# Predictions of a model fitted to DFT (not calculations)

an I$\bar{4}$2d CuAlSe$_2$(110)/Cc Cu$_2$GeSe$_3$(010) junction was studied in ML-r2SCAN+rVV10 (remark: this method failed a lab check), where its interface separation energy equals 1.24 J/m^2.
a P4$_2$/mnm MnF$_2$(101)/R$\bar{3}$c CaCO$_3$(10$\bar{1}$4) junction was studied in ML-r2SCAN+rVV10 (remark: this method failed a lab check), where its interface separation energy equals 0.94 J/m^2.
a P4mm PbTiO$_3$(100)/R$\bar{3}$m PdCoO$_2$(0001) junction was studied in ML-r2SCAN+rVV10 (remark: this method failed a lab check), where its interface separation energy equals 2.85 J/m^2.
a Pnma TiSi(210)/I$\bar{4}$2d AgAlTe$_2$(110) junction was studied in ML-r2SCAN+rVV10 (remark: this method failed a lab check), where its interface separation energy equals 0.97 J/m^2.
Within ML-r2SCAN+rVV10, a P6$_3$mc GaN(11$\bar{2}$0)/R$\bar{3}$m KNdS$_2$(10$\bar{1}$4) junction (remark: this method failed a lab check) is found to have an interface separation energy of 0.96 J/m^2.
a P4mm PbTiO$_3$(100)/Pm$\bar{3}$m CsCl(100) junction was studied in ML-r2SCAN+rVV10 (remark: this method failed a lab check), where its interface separation energy equals 0.59 J/m^2.
Within ML-r2SCAN+rVV10, a Pm$\bar{3}$m ScPt$_3$(110)/R$\bar{3}$ ScCl$_3$(0001) junction (remark: this method failed a lab check) is found to have an interface separation energy of 0.57 J/m^2.
Within ML-r2SCAN+rVV10, a Fd$\bar{3}$m Ca$_2$Nb$_2$O$_7$(110)/P6$_3$/mmc WS$_2$(0001) junction (remark: this method failed a lab check) is found to have an interface separation energy of 0.29 J/m^2.
a P6$_3$/mmc Ta$_2$GaC(0001)/Pm$\bar{3}$m ScAl$_3$(111) junction was studied in ML-r2SCAN+rVV10 (remark: this method failed a lab check), where its interface separation energy equals 4.19 J/m^2.
a F$\bar{4}$3m BP(110)/Pn$\bar{3}$m SiC$_2$N$_4$(110) junction was studied in ML-r2SCAN+rVV10 (remark: this method failed a lab check), where its interface separation energy equals 0.67 J/m^2.
Within ML-r2SCAN+rVV10, P4/nmm BiOF(001) on R-3m Bi4Te3(10-14) (remark: this method failed a lab check) is found to have an interface separation energy of 0.34 J/m^2.
Pnma PbCl2(001) on P-4m2 AlInAs2(100) [zincblende (110)] was studied in ML-r2SCAN+rVV10 (remark: this method failed a lab check), where its interface separation energy equals 0.66 J/m^2.
a Pmn2$_1$ Cu$_2$HgSiS$_4$(010)/P3$_1$21 Se(10$\bar{1}$0) junction was studied in ML-r2SCAN+rVV10 (remark: this method failed a lab check), where its interface separation energy equals 0.28 J/m^2.
a Pnnm Pd$_2$B(010)/Cmcm SnTe(010) junction was studied in ML-r2SCAN+rVV10 (remark: this method failed a lab check), where its interface separation energy equals 1.28 J/m^2.
Within ML-r2SCAN+rVV10, a P6$_3$/mmc Zr(10$\bar{1}$1)/Fddd RuAl$_2$(101) junction (remark: this method failed a lab check) is found to have an interface separation energy of 3.81 J/m^2.
Within ML-r2SCAN+rVV10, an Im$\bar{3}$m Na(110)/R$\bar{3}$m Pt$_3$Te$_4$(0001) junction (remark: this method failed a lab check) is found to have an interface separation energy of 1.00 J/m^2.
a P6$_3$/mcm Zr$_5$Si$_3$(0001)/Fm$\bar{3}$m Be$_2$C(111) junction was studied in ML-r2SCAN+rVV10 (remark: this method failed a lab check), where its interface separation energy equals 1.85 J/m^2.
a Fm$\bar{3}$m NaBr(110)/P6$_3$/mmc Ti$_2$AlC(0001) junction was studied in ML-r2SCAN+rVV10 (remark: this method failed a lab check), where its interface separation energy equals 1.23 J/m^2.
a F$\bar{4}$3m BP(110)/F$\bar{4}$3m GaN(100) junction was studied in ML-r2SCAN+rVV10 (remark: this method failed a lab check), where its interface separation energy equals 3.70 J/m^2.
a P2$_1$/m PbTi$_3$O$_7$(001)/R$\bar{3}$m CdCl$_2$(0001) junction was studied in ML-r2SCAN+rVV10 (remark: this method failed a lab check), where its interface separation energy equals 0.27 J/m^2.
Within ML-r2SCAN+rVV10, an Im$\bar{3}$m V(110)/R$\bar{3}$m RbLuO$_2$(0001) junction (remark: this method failed a lab check) is found to have an interface separation energy of 0.39 J/m^2.
Within ML-r2SCAN+rVV10, P63mc ZnO(10-10) on R-3m RbLuO2(0001) (remark: this method failed a lab check) is found to have an interface separation energy of 0.47 J/m^2.
Within ML-r2SCAN+rVV10, a Fm$\bar{3}$m NbN(100)/Pm$\bar{3}$m YB$_6$(110) junction (remark: this method failed a lab check) is found to have an interface separation energy of 2.32 J/m^2.
a P4$_2$/nmc ZrO$_2$(100)/P$\bar{3}$m1 La$_2$O$_3$(0001) junction, coincidence cell 2 was studied in ML-r2SCAN+rVV10 (remark: this method failed a lab check), where its interface separation energy equals 1.94 J/m^2.
Within ML-r2SCAN+rVV10, a P6$_3$/mcm Sc$_5$Si$_3$(0001)/Fddd InOF(100) junction (remark: this method failed a lab check) is found to have an interface separation energy of 3.85 J/m^2.
Within ML-r2SCAN+rVV10, a F$\bar{4}$3m GaAs(110)/Imma Zn$_2$SnO$_4$(001) [spinel (100)] junction (remark: this method failed a lab check) is found to have an interface separation energy of 1.05 J/m^2.
Pnnm OsAs2(101) on R-3c Al2O3(11-23), fit 2 was studied in ML-r2SCAN+rVV10 (remark: this method failed a lab check), where its interface separation energy equals 1.23 J/m^2.
Within ML-r2SCAN+rVV10, a Pnma SrRuO$_3$(010)/R$\bar{3}$m RbErS$_2$(10$\bar{1}$1) junction (remark: this method failed a lab check) is found to have an interface separation energy of 1.30 J/m^2.
Within ML-r2SCAN+rVV10, Fm-3m BaF2(110) on Pmmn Ag3Sn(100) (remark: this method failed a lab check) is found to have an interface separation energy of 0.47 J/m^2.
a C2/m SrBi$_2$O$_4$(100)/Fm$\bar{3}$m Na$_2$O(110) junction, coincidence cell 2 was studied in ML-r2SCAN+rVV10 (remark: this method failed a lab check), where its interface separation energy equals 0.41 J/m^2.
Within ML-r2SCAN+rVV10, a Fm$\bar{3}$m ScSb(100)/P4$_2$/mnm MgF$_2$(110) junction (remark: this method failed a lab check) is found to have an interface separation energy of 0.55 J/m^2.
Within ML-r2SCAN+rVV10, a P4/ncc Sr$_3$SiO$_5$(110)/Pmc2$_1$ AlGaN$_2$(100) [wurtzite (11-20)] junction (remark: this method failed a lab check) is found to have an interface separation energy of 1.62 J/m^2.